Estimates, from a fitted model

Table. ML-estimated Young's modulus [GPa].
Ru(SnP)3: 129
CeV4Sb12: 114
Ta0.69Ti0.28V0.0294Ni0.0006C: 513
Sn2I: 32.2
Ga0.4Rh0.6: 202
GaN0.9603As0.0097: 282
Au0.97Cu0.03: 77
Ir2InB2: 223